Estimates only: a machine-learned model predicted what each named method would give, and no value below is a calculation or measurement. Some random noise has been added.

With the ML-HSE06 hybrid DFT functional, the association energy (neutral defects, > 0 is attractive) for interstitial Co next to interstitial H in zinc-blende SiGe (F-43m, an ordered alloy) works out to about 1.93 eV.
Checked the ML-HSE06 hybrid DFT E_bind (neutral pair from neutral constituents, isolated defects minus complex) for Ge(Si)–Be(Si) in Si (silicon) and got about 0.35 eV.
As for the C(Ge)–Hf(Ge) pair in zinc-blende SiGe (ordered alloy phase), the E_bind (neutral pair from neutral constituents, positive = bound) with ML-HSE06 hybrid DFT comes out at 0.54 eV.
According to ML-HSE06 hybrid DFT, the pairing energy (neutral defects, energy cost of separating the pair) for the complex formed by sulfur incorporated on the silicon sublattice and lanthanum incorporated on the silicon sublattice in zinc-blende Si₀.₅Ge₀.₅ (chemically ordered alloy) equals 1.88 eV.
Property: binding energy (positive if they attract) (between neutral defects); system: the Al–F complex (Al_Ge–F_i) in diamond-cubic Ge; ML-HSE06 hybrid DFT value: 1.10 eV.
For reference, the ML-HSE06 hybrid DFT binding energy (positive if they attract) (between neutral defects) for a substitutional niobium impurity complexed with a substitutional vanadium impurity in silicon (Si) is 2.26 eV.
As for the complex formed when an interstitial chlorine atom joins a vacancy with three B on neighbouring lattice sites in diamond cubic silicon (Fd3̄m) (remark: all defects neutral), the binding energy of the added interstitial with ML-HSE06 hybrid DFT comes out at 5.5 eV.
Evaluating the binding energy E$_{b}$ (neutral pair from neutral constituents, energy cost of separating the pair) for a pair made of vanadium at a substitutional site and As at a substitutional site in Ge (germanium) with ML-HSE06 hybrid DFT gives 1.1 eV.
Our ML-HSE06 hybrid DFT estimate of the Eb for neutral pair from neutral constituents (positive if bound) for Ag on Si's site next to N on Si's site in diamond cubic Si (Fd-3m) is about 2.7 eV.
For the binding energy Eb for neutral pair from neutral constituents (positive means attraction) for N_Ge-Pt_i in zinc-blende Si0.5Ge0.5 (ordered alloy structure), the ML-HSE06 hybrid DFT value is 1.81 eV.
When the (Cu_i–Sb_Si) defect complex in zinc-blende SiGe (modeled as an ordered alloy) is treated with ML-HSE06 hybrid DFT, the binding energy Eb (> 0 is attractive) for neutral defects is 0.11 eV.
The ML-HSE06 hybrid DFT value of the pair binding energy for neutral defects (isolated defects minus complex) for a vacancy of Si next to Sc on Si's site in diamond cubic Si (Fd-3m) is 3.4 eV.
The pair binding energy (neutral pair from neutral constituents, isolated defects minus complex) for a complex of a substitutional Bi dopant and a vanadium interstitial defect in diamond-cubic germanium, according to ML-HSE06 hybrid DFT, is about 0.3 eV.
For a system consisting of Nb on Ge's site next to Pd on Ge's site in zinc-blende SiGe (F-43m, an ordered alloy), the ML-HSE06 hybrid DFT E_bind for neutral defects (positive = bound) is 1.65 eV.
The binding energy of the complex (positive = bound) for neutral defects for a Se–Na defect pair (Se_{Ge}–Na_{i}) in Ge, according to ML-HSE06 hybrid DFT, is 0.4 eV.
ML-HSE06 hybrid DFT pairing energy (neutral defects, > 0 is attractive) for the Na_{Si}–F_{i} complex in diamond cubic Si (#227): about 2.74 eV.
The entry for the vacancy-dopant cluster SiSn2V in germanium (Ge) records the ML-HSE06 hybrid DFT cluster binding energy (isolated neutral vacancy and dopants minus the neutral cluster) as 0.7 eV.
